Estimated by a model fitted to DFT

| formula | system | theory | kinetic barrier to long-range diffusion [eV] |
|---|---|---|---|
| α-Al2O3 | 0 state of Se on the O site paired with a O vacancy | ML-r2SCAN | 4.75 |
| 3C-SiC | interstitial As carrying total charge -1 | surrogate HSE06 | 1.82 |